Approximate values from a learned model for materials that may not exist (not simulated directly)

| Compound | Space group | System | Functional | Remark | Result |
|---|---|---|---|---|---|
| 1L TiS3 supported on Cu(110) | - | - | ML-r2SCAN+rVV10 | - | work of separation without relaxation 1.5 J/m^2 |
| ZrSe3As4 | P3m1 | (10-10) surface | ML-DFT-r2SCAN | - | adsorption energy E_ads of F at the r2SCAN level -1.0 eV |
| BaAu2O4(112) [I41/a] contacted by TbHg(110) [Pm-3m] | - | - | ML-r2SCAN+rVV10 with HSE06 band edges | this method failed a lab check; 4f levels left out | barrier height Φ_Bn 1.0 eV |
| VTc2H9OsRu2 | R3m | - | ML-DFT-r2SCAN | - | compression modulus 216 GPa |
| Pd(111) on NaF(110) | - | - | ML-r2SCAN+rVV10 with HSE06 band edges | - | barrier height Φ_Bn 4.3 eV |
| Br6Ca2ClNa(1 3 0) slab | Cmcm | from the bulk band edges | ML-DFT-HSE06 | - | ionization potential 7.4 eV |
| amorphous Te56Y39La5 oxynitride with 12% N | - | - | ML-DFT-HSE06 | a learned potential made the glass | predicted energy gap including band tails 3.5 eV |
| CaCs8Sr2 | P2/m | - | ML-DFT-r2SCAN | - | shear modulus 3.7 GPa |